monoclinic Ba3Zn2Sn2 [C2/m, #12] by ML-r²SCAN => modulus of rigidity 15 GPa
orthorhombic Te4AlZn3 [Pmm2, #25] by ML-r²SCAN => modulus of rigidity 22 GPa
orthorhombic MnNi14Ga [Amm2, #38] by ML-r²SCAN => modulus of rigidity 87 GPa
tetragonal ZrCo4B4 [P42/nmc, #137] by ML-PBEsol => modulus of rigidity 133 GPa
rhombohedral CaLu6Hf2MgC9N22 [R-3m, #166] by ML-r²SCAN => modulus of rigidity 29 GPa
monoclinic LaSiO3F [Cm, #8] by ML-r²SCAN => modulus of rigidity 41 GPa
orthorhombic Nb36GaSi23 [Pmm2, #25] by ML-r²SCAN+rVV10 => modulus of rigidity 122 GPa
tetragonal Sc2Si3B6Os4W15 [I4/mcm, #140] by ML-r²SCAN => modulus of rigidity 154 GPa
ErRhS3 [Pnma] by ML-r²SCAN => modulus of rigidity 51 GPa
Y2Au2Ir15 [R-3m] by ML-r²SCAN => modulus of rigidity 105 GPa
ahlfeldite (NiSeO3·2H2O) by ML-r²SCAN+U => modulus of rigidity 27 GPa
orthorhombic TiVWRe [Pmmm, #47] by ML-r²SCAN => modulus of rigidity 87 GPa
tetragonal ordered AlFeSi0.5Ge0.5O5 [P-42c, #112] by ML-r²SCAN+U => modulus of rigidity 91 GPa
hexagonal Ta2Mn8Nb2Ir [P6/mmm, #191] by ML-r²SCAN => modulus of rigidity 104 GPa
Ag2Fe2F7 [Fd-3m] by ML-r²SCAN+U => modulus of rigidity 27 GPa
orthorhombic In(HSeO3)(SeO3)·2H2O [P212121, #19] by ML-r²SCAN+rVV10 => modulus of rigidity 17 GPa